stack of two Bi2OS2 monolayers; ML-r2SCAN+rVV10 (remark: this method failed a lab check); work of separation 0.348 J/m²
tungsten trioxide (001) covered by Zn3Mo2O9(001); ML-r2SCAN+rVV10 (remark: this method failed a lab check); work of separation 0.52 J/m²